Estimates for ideal, clean interfaces

Ru (0001) bonded to N-terminated Ta2N (0001) (ε-Fe2N structure) by ML-r2SCAN+rVV10 (remark: this method has passed no lab check, and failed one on pairs that react) -> separation work 2.92 J/m²
hexagonal NbB2 (10-11) grown on hexagonal MgB2 (10-10) by ML-r2SCAN+rVV10 -> ideal work of separation (W_sep) 3.32 J/m²
P63/mcm Zr5Si3(10-10) on I4/m Ga2Te5(101) by ML-r2SCAN+rVV10 (remark: this method failed a lab check: work of separation) -> ideal work of separation (W_sep) 2.64 J/m²
tetragonal Ti5Se4 (110) grown on cubic SrCl2 (111) by ML-r2SCAN+rVV10 (remark: this method failed a lab check: work of separation) -> ideal work of separation (W_sep) 0.32 J/m²
Pm-3m YbIn(100) on Fm-3m NaCl(100) by ML-r2SCAN+rVV10 (remark: this method failed a lab check: work of separation) -> ideal work of separation (W_sep) 0.6 J/m²
cubic Au (100) grown on tetragonal MgGeP2 (101) by ML-r2SCAN+rVV10 (remark: this method failed a lab check: work of separation) -> ideal work of separation (W_sep) 1.74 J/m²
tetragonal Hf3Ge2 (100) grown on orthorhombic Mo2C (101) by ML-r2SCAN+rVV10 -> ideal work of separation (W_sep) 4.74 J/m²
orthorhombic CdP2 (100) grown on cubic ZnS (110) by ML-r2SCAN+rVV10 -> ideal work of separation (W_sep) 0.87 J/m²